1. monolayer MoTe2 on NbC(100): ML-r2SCAN+rVV10 with HSE06 band edges (remark: this method failed a lab check) electron barrier height 0.25 eV